Surrogate-model predictions

At the surrogate r2SCAN+rVV10 level, Fm-3m KCl(100) on Ibam Ba2ZnSb2(010) shows a work of separation of 0.31 J/m².
According to surrogate r2SCAN+rVV10, tetragonal Ba₂CaWO₆(110) covered by cubic GaAs(100) has a work of separation of 1.46 J/m².
According to surrogate r2SCAN+rVV10, orthorhombic Pt₂Ge₃(100) covered by orthorhombic PtSi(100) has a work of separation of 2.86 J/m².
At the surrogate r2SCAN+rVV10 level, Pnnm FeSe2(010) on P42/mnm Bi2MgO6(110) shows a work of separation of 1.29 J/m².
According to surrogate r2SCAN+rVV10, Pm-3m YbHg(100) on P4/mmm TiAlN2(110) [rock salt (100)] has a work of separation of 1.23 J/m².
According to surrogate r2SCAN+rVV10, P21/m ZrTe3(001) on R-3m Sr2NBr(10-14) (remark: this method failed a lab check: work of separation) has a work of separation of 0.58 J/m².
According to surrogate r2SCAN+rVV10, trigonal ZrTe₂(0001) covered by α-Ti₂Se(010) has a work of separation of 1.22 J/m².
According to surrogate r2SCAN+rVV10, tetragonal BaZrN₂(001) covered by orthorhombic Cs₂Se₃(010) has a work of separation of 0.5 J/m².
According to surrogate r2SCAN+rVV10, cubic HoTl(110) covered by α-Pt₂Si(101) has a work of separation of 3.04 J/m².
According to surrogate r2SCAN+rVV10, Fm-3m InTe(100) on I4/mcm Fe2B(001) has a work of separation of 2.45 J/m².
At the surrogate r2SCAN+rVV10 level, rhombohedral InGaZnO₄(112̄0) covered by orthorhombic Mo₂C(010) (remark: this method failed a lab check: work of separation) shows a work of separation of 2.55 J/m².
At the surrogate r2SCAN+rVV10 level, B20 PdGa(100) covered by cubic ZrN(100) shows a work of separation of 1.93 J/m².
At the surrogate r2SCAN+rVV10 level, cubic Rb₂O(111) covered by tetragonal MgSiAs₂(110) shows a work of separation of 0.42 J/m².
According to surrogate r2SCAN+rVV10, orthorhombic RuB₂(100) covered by monoclinic Nb₆C₅(110) has a work of separation of 3.69 J/m².
According to surrogate r2SCAN+rVV10, rutile RuO₂(101) covered by body-centered tetragonal In(110) has a work of separation of 1.7 J/m².
At the surrogate r2SCAN+rVV10 level, cubic AlAs(110) covered by rhombohedral RbNdO₂(101̄4) shows a work of separation of 0.71 J/m².
At the surrogate r2SCAN+rVV10 level, orthorhombic Co₂Si(001) covered by tetragonal Ta₅Ge₃(110) shows a work of separation of 4.46 J/m².
At the surrogate r2SCAN+rVV10 level, cubic ZrRh₃(100) covered by antifluorite Ir₂P(100) shows a work of separation of 6.47 J/m².
According to surrogate r2SCAN+rVV10, cubic SrMg(110) covered by hexagonal NbN(101̄0) has a work of separation of 2.08 J/m².
At the surrogate r2SCAN+rVV10 level, Im-3m W(110) on Im-3m Ta(111) shows a work of separation of 5.31 J/m².
At the surrogate r2SCAN+rVV10 level, tetragonal Hf₃Te₂(001) covered by orthorhombic CrB(111) shows a work of separation of 0.56 J/m².
At the surrogate r2SCAN+rVV10 level, hexagonal NiSb(101̄0) covered by B2 PrMg(100) shows a work of separation of 2.54 J/m².
At the surrogate r2SCAN+rVV10 level, tetragonal CoGa₃(111) covered by hexagonal AuSn(0001) shows a work of separation of 2.29 J/m².
At the surrogate r2SCAN+rVV10 level, L12 ScRh₃(110) covered by ZrSi2-type HfGe₂(010) shows a work of separation of 4.64 J/m².
According to surrogate r2SCAN+rVV10, P4/nmm LaSF(101) on Fd-3m Si(100) has a work of separation of 1.54 J/m².
At the surrogate r2SCAN+rVV10 level, cubic Mg₃NF₃(100) covered by CsCl-type ThTe(110) (remark: this method failed a lab check: work of separation) shows a work of separation of 0.7 J/m².
At the surrogate r2SCAN+rVV10 level, β-Mo₂N(101) covered by tetragonal FePt(101) shows a work of separation of 4.2 J/m².
According to surrogate r2SCAN+rVV10, P4/mmm TaRu(101) on P42/nmc ZrO2(101) (remark: this method failed a lab check: work of separation) has a work of separation of 2.43 J/m².
At the surrogate r2SCAN+rVV10 level, TaN(101̄0) (P6̄m2) covered by hexagonal Nb₂GaC(101̄0) shows a work of separation of 1.92 J/m².
According to surrogate r2SCAN+rVV10, orthorhombic YSi(111) covered by hexagonal TaSi₂(101̄0) has a work of separation of 2.77 J/m².
At the surrogate r2SCAN+rVV10 level, cubic YPt₃(110) covered by cubic FeRh(110) shows a work of separation of 4.38 J/m².
According to surrogate r2SCAN+rVV10, orthorhombic BaAg₂(011) covered by orthorhombic Cu₂GeTe₃(010) has a work of separation of 1.35 J/m².